Neural-network predictions for materials that may not exist (not simulated directly).

ML-r2SCAN+rVV10 run on Cs9Ti3BiI3Cl21 (C2) finished: cohesive energy = 3.52 eV/atom
ML-r2SCAN+rVV10 run on LaSbAu2S4 (Pm) finished: cohesive energy = 4.23 eV/atom
ML-r2SCAN run on Mg2Fe2O5 (Cmcm) finished: cohesive energy = 5.22 eV/atom
ML-r2SCAN+rVV10 run on Sn4P2Se (Cmcm) finished: cohesive energy = 3.48 eV/atom
ML-r2SCAN+rVV10 run on IrI2Br (C2/m) finished: cohesive energy = 3.20 eV/atom
ML-r2SCAN+rVV10 run on Cs2RbLuF6 (Fm-3m) finished: cohesive energy = 4.83 eV/atom
ML-r2SCAN run on KBi (P212121) finished: cohesive energy = 2.04 eV/atom
ML-r2SCAN+rVV10 run on Se10H4O2S2 (P21/c) finished: cohesive energy = 2.96 eV/atom
ML-r2SCAN run on MgTaZnNi9 (Pmmm) finished: cohesive energy = 4.59 eV/atom
ML-r2SCAN run on Ba2ScInNiPdSe6 (Cm) finished: cohesive energy = 4.27 eV/atom
ML-r2SCAN run on ordered Ti0.5Hf0.5Fe2Al (Pmm2) finished: cohesive energy = 4.84 eV/atom
ML-r2SCAN run on PbGe3Se4 (Pm) finished: cohesive energy = 3.35 eV/atom
ML-r2SCAN run on Mg11Sb4Se5 (P21) finished: cohesive energy = 3.04 eV/atom
ML-r2SCAN run on TiNiAs2 (Pnma) finished: cohesive energy = 4.38 eV/atom
ML-r2SCAN run on Zr6Nb3Hf2Ge7 (P-6m2) finished: cohesive energy = 5.97 eV/atom
ML-r2SCAN run on Sc24V2O41 (C2) finished: cohesive energy = 7.01 eV/atom
ML-r2SCAN run on CoCrAs2 (R3m) finished: cohesive energy = 3.71 eV/atom
ML-r2SCAN run on Ag2HfTe3 (C2/m) finished: cohesive energy = 3.67 eV/atom
ML-r2SCAN run on Zn5Al2In (I4/mcm) finished: cohesive energy = 2.02 eV/atom
ML-r2SCAN+rVV10 run on TlAsO2 (C2/c) finished: cohesive energy = 3.97 eV/atom
ML-r2SCAN+rVV10 run on Ag3ZrTe4 (P-43m) finished: cohesive energy = 3.52 eV/atom
ML-r2SCAN run on Ti8Fe2NiMo4 (C2/m) finished: cohesive energy = 5.07 eV/atom
ML-r2SCAN run on Mg4Ag3Al4 (P6/mmm) finished: cohesive energy = 2.77 eV/atom
ML-r2SCAN run on YPt5Ge (P4/mmm) finished: cohesive energy = 6.05 eV/atom
ML-r2SCAN run on La2Hf3 (Cmcm) finished: cohesive energy = 5.24 eV/atom
ML-r2SCAN run on Rb3O2F (Immm) finished: cohesive energy = 3.13 eV/atom
ML-r2SCAN run on Gd2SiO4Se (Pbcm) finished: cohesive energy = 6.54 eV/atom
ML-r2SCAN run on RbGaTe2 (C2/c) finished: cohesive energy = 2.86 eV/atom
ML-r2SCAN+rVV10 run on AuWSe3 (P21/m) finished: cohesive energy = 4.38 eV/atom
ML-r2SCAN run on Ba2Zn2Ga4Pd2Au (P4/mmm) finished: cohesive energy = 3.24 eV/atom
ML-r2SCAN run on GaIrPt (I4mm) finished: cohesive energy = 5.55 eV/atom
ML-r2SCAN run on RbSrYO3 (P21) finished: cohesive energy = 5.42 eV/atom